Surrogate-model predictions

| formula | theory | remark | result |
|---|---|---|---|
| ScNi$_{2}$(111) (Fd$\bar{3}$m) grown on Li(100) (Im$\bar{3}$m) | ML-estimated r²SCAN+rVV10 | - | ideal work of separation (W$_{sep}$) 2.11 J m-2 |
| P6322 Ni3N(10-11) on F-43m ScNiBi(110) | ML-estimated r²SCAN+rVV10 | this method failed a lab check: work of separation | ideal work of separation (W$_{sep}$) 2.95 J m-2 |
| Pm-3m LaMg(100) on P6/mmm YbSi2(11-21) | ML-estimated r²SCAN+rVV10 | - | ideal work of separation (W$_{sep}$) 2.51 J m-2 |
| Pd(001) on Nb-terminated NbB$_{2}$(0001) (aluminium diboride structure) | ML-estimated r²SCAN+rVV10 | this method has passed no lab check, and failed one on pairs that react | separation work 5.79 J m-2 |
| SmRh(100) (Pm$\bar{3}$m) grown on ScAl$_{3}$(111) (Pm$\bar{3}$m) | ML-estimated r²SCAN+rVV10 | - | ideal work of separation (W$_{sep}$) 3.79 J m-2 |
| I4/m Ti4O5(001) on Im-3m W(100) | ML-estimated r²SCAN+rVV10 | - | ideal work of separation (W$_{sep}$) 3.77 J m-2 |
| Pt$_{2}$Ge(11$\bar{2}$1) (P$\bar{6}$2m) grown on TmIn$_{3}$(110) (Pm$\bar{3}$m) | ML-estimated r²SCAN+rVV10 | - | ideal work of separation (W$_{sep}$) 2.74 J m-2 |
| Bi(0001) on Si-ended Ti3SiC2(0001) (312 MAX structure) | ML-estimated r²SCAN+rVV10 | this method has passed no lab check, and failed one on pairs that react | separation work 0.7 J m-2 |
| Cu$_{3}$Al(100) (Pmmn) grown on TeO$_{2}$(110) (P4$_{1}$2$_{1}$2) | ML-estimated r²SCAN+rVV10 | this method failed a lab check: work of separation | ideal work of separation (W$_{sep}$) 0.81 J m-2 |
| Ga(100) (Cmce) grown on HfSe$_{2}$(0001) (P$\bar{3}$m1) | ML-estimated r²SCAN+rVV10 | this method failed a lab check: work of separation | ideal work of separation (W$_{sep}$) 0.44 J m-2 |
| TmMg(100) (Pm$\bar{3}$m) grown on TmTl(111) (Pm$\bar{3}$m) | ML-estimated r²SCAN+rVV10 | - | ideal work of separation (W$_{sep}$) 2.25 J m-2 |
| Cmcm ScSi(010) on Pnma Sr2Si(100) | ML-estimated r²SCAN+rVV10 | this method failed a lab check: work of separation | ideal work of separation (W$_{sep}$) 0.82 J m-2 |
| ZrSi$_{2}$(010) (Cmcm) grown on LaCu$_{2}$(10$\bar{1}$1) (P6/mmm) | ML-estimated r²SCAN+rVV10 | - | ideal work of separation (W$_{sep}$) 3.2 J m-2 |
| K(110) on SrMoO$_{4}$(001) (scheelite structure) | ML-estimated r²SCAN+rVV10 | this method failed a lab check: a work of adhesion's change between two substrates | separation work 0.52 J m-2 |
| CuZn(110) on TiO$_{2}$(001) (anatase structure) | ML-estimated r²SCAN+rVV10 | this method failed a lab check: a work of adhesion's change between two substrates | separation work 0.83 J m-2 |
| I41md TaP(103) on Pm-3m Ba3SnO(100) | ML-estimated r²SCAN+rVV10 | - | ideal work of separation (W$_{sep}$) 1.75 J m-2 |